Surrogate-model predictions

rutile (TiO2), substitutional Mo on the Ti sublattice paired with Si replacing a Ti atom by surrogate HSE06 => pair binding energy at total charge 0 0.03 eV
θ-Al2O3, Hf_Al-Sb_Al pair by ML-estimated HSE06 => energy gain upon Hf_Al(0) + Sb_Al(0) → Hf_Al–Sb_Al(0) 0.79 eV
α-quartz SiO2 (P3221), 1NN complex of the Se_O substitutional defect with the Se-on-O substitution by ML-predicted HSE06 => binding energy in the neutral charge state 0.14 eV
wurtzite GaN (P63mc), Cd_Ga substitutional defect paired with one Na atom in an interstitial position at nearest-neighbour distance by ML-estimated HSE06 => pair binding energy (Cd_Ga(-1) + Na_i(+1) → Cd_Ga–Na_i(0)) 0.63 eV
β-Si3N4, nearest-neighbor pair of an extra, interstitial Mn atom and substitutional S on the N sublattice by ML-HSE06 => binding energy associated with S_N(+1) + Mn_i(+2) → S_N–Mn_i(+3) -1.37 eV
In0.5Ga0.5As, with In and Ga in alternate (001) planes (the real alloy is mostly random), Cu_In-O_i complex by ML-predicted HSE06 => fixed-charge binding energy (q = -1) 0.26 eV
rhombohedral LaAlO3, Y atom occupying a La site paired with Zn at a La site by ML-estimated HSE06 => complex binding energy for total charge +2 0.23 eV
rock-salt MgO, extra, interstitial H atom beside a Cl_i interstitial by ML-HSE06 => binding energy of the pair in charge state 0 1.51 eV